Er2Pt [I4/mmm] was studied in ML-r2SCAN, where its bulk modulus B_0 equals 82 GPa. C16H8N6 [P21/c] was studied in ML-HSE06, where its predicted energy gap equals 3.04 eV. Within ML-r²SCAN+rVV10, MgSnAsP [I212121] is found to have a ΔH_f of -0.39 eV atom⁻¹. Within ML-r2SCAN, Y2PdSi [Amm2] is found to have a plasma energy of 2.72 eV. Within ML-r2SCAN, Na2CdSnO4 [P2/m] is found to have a static k value of 10.3. Within ML-HSE06, CaZnCd4Se6 [P2/m] is found to have a static k value of 12.3. tungsten containing dissolved thallium at 750 kelvin was studied in ML-r2SCAN, where its Gibbs energy of GB segregation equals -1.86 eV. Within ML-r²SCAN+rVV10, amorphous 65.1HfO2–18.3Al2O3–16.6SiO2 (mol%) (remark: a learned potential made the glass) is found to have a Young modulus of 138 GPa. Within ML-r²SCAN with HSE06 band edges, a K vacancy (V_K) in NaSrSiO3(OK) [P21] (growth conditions most conducive to defect formation) (remark: further charges may be stable) is found to have an E_form (E_F at midgap) of -0.21 eV. a Cu(111)/TiSi2(111) (C49 type) stack was studied in ML-r²SCAN+rVV10 (remark: this method failed a lab check), where its interface separation energy equals 2.76 J/m². Within ML-r²SCAN+rVV10 with HSE06 band edges, Al(110) (Fm-3m) on BaMgF4(010) (Cmc21), fit 2 (remark: this method failed a lab check) is found to have an E_c − E_F at the interface of 2.07 eV. Within ML-r2SCAN, ScSn2 on top of Si(110), with segregated Ti is found to have an interface energy per unit area of 0.27 J/m².